Within ML-r2SCAN+rVV10 with HSE06 band edges, the ScTaO4(110)/Na2S5(011) interface is found to have a valence band discontinuity ΔEv (positive if higher in ScTaO4) of -2.5 eV.